These calculated values have been blurred a little, so none is exact.

In the case of Ge (110) with a Ru overlayer, the p-type barrier height from approximate r2SCAN with HSE06 band edges is about -0.03 eV.
We consider InP (110) with a Nb overlayer (remark: this method failed a lab check: a barrier's change between two contacts on one III–V crystal; this method failed a lab check: a barrier's change between two nitrides or other such compounds on Si or Ge), for which the approximate r2SCAN with HSE06 band edges p-type barrier height is 0.74 eV.
According to approximate r2SCAN+rVV10 with HSE06 band edges, the p-type barrier height for Pm-3m NdHg(100) on I-42m Cu2ZnSiTe4(001) (remark: this method failed a lab check: a barrier's change between two metals on one substrate; 4f levels left out) equals 0.23 eV.
Approximate r2SCAN+rVV10 with HSE06 band edges p-type barrier height for a TmAu (111) contact on BaMg₂As₂ (0001) (remark: this method failed a lab check: a barrier's change between two metals on one substrate; 4f levels left out): about 1.79 eV.
The p-type barrier height for F-terminated diamond (110) with a LaPd₅ overlayer (remark: this method failed its lab check), according to approximate r2SCAN with HSE06 band edges, is about 5.32 eV.
If you need the p-type barrier height for Cmcm NiB(010) on F-43m CdSe(110) (remark: this method failed a lab check: a barrier's change between two metals on one substrate), approximate r2SCAN+rVV10 with HSE06 band edges gives 0.61 eV.
Based on approximate r2SCAN with HSE06 band edges, the p-type barrier height for O-terminated diamond (111) with a MoAl₅ overlayer (remark: this method failed its lab check) is estimated at about 1.98 eV.
Method: approximate r2SCAN+rVV10 with HSE06 band edges; property: p-type barrier height; structure: a NiAl (110) contact on Si₃Ge (112) [diamond structure (110)] (remark: this method failed a lab check: a barrier's change between two metals on one substrate); value: about 0.66 eV.
In the case of Cr₃Ta deposited on amorphous ZrO₂ (remark: a learned potential made the glass; doubtful), the p-type barrier height from approximate r2SCAN with HSE06 band edges is about 3.4 eV.
What does approximate r2SCAN with hybrid band edges give for the ΔE_v (4H-SiC relative to CaSiO₃) of the amorphous CaSiO₃/4H-SiC interface (remark: a learned potential made the glass)? about 2.78 eV.
The value we adopt for the approximate r2SCAN+rVV10 with HSE06 band edges p-type barrier height of a Ti₅Se₄ (110) contact on BaCu₂Se₂ (100) (remark: this method failed a lab check: a barrier's change between two metals on one substrate) is 0.82 eV.
In the case of a SmRh (110) contact on Ca₃BiN (110) (remark: this method failed a lab check: a barrier's change between two metals on one substrate; 4f levels left out), the p-type barrier height from approximate r2SCAN+rVV10 with HSE06 band edges is -0.3 eV.
